Surrogate-model predictions

[ML-r2SCAN+rVV10] CoF2(100)/SrTe(100) stack: work of interfacial separation = 0.9 J/m²
[ML-r2SCAN+rVV10] AlTaO4(001)/hexagonal BN(0001) stack: work of interfacial separation = 0.37 J/m²
[ML-r2SCAN+rVV10] Co2Si(100)/SrO(100) stack (remark: this method failed a lab check: work of separation): work of interfacial separation = 1.93 J/m²
[ML-r2SCAN+rVV10] Pnma SrNbO3(010) on Pnma Cr3C2(100): work of interfacial separation = 3.18 J/m²
[ML-r2SCAN+rVV10] Fm-3m ZrN(100) on R-3m Bi(01-12): work of interfacial separation = 1.29 J/m²
[ML-r2SCAN+rVV10] Im-3m Nb(110) on R-3m NaRhO2(0001) (remark: this method failed a lab check: work of separation): work of interfacial separation = 0.71 J/m²
[ML-r2SCAN+rVV10] Pm-3n Nb3Sn(110) on Pm-3n Cr3Si(100): work of interfacial separation = 4.94 J/m²
[ML-r2SCAN+rVV10] TiAl3(001)/Mo3Si(100) stack: work of interfacial separation = 3.74 J/m²
[ML-r2SCAN+rVV10] ZrTe2(0001)/Cr(100) stack: work of interfacial separation = 1.03 J/m²
[ML-r2SCAN+rVV10] HoHg(111)/YSi(001) stack: work of interfacial separation = 2 J/m²
[ML-r2SCAN+rVV10] VRh3(111)/PbI2(0001) [4H polytype] stack (remark: this method failed a lab check: work of separation): work of interfacial separation = 0.72 J/m²
[ML-r2SCAN+rVV10] F-43m GaAs(100) on Pm-3m KMgF3(100): work of interfacial separation = 0.59 J/m²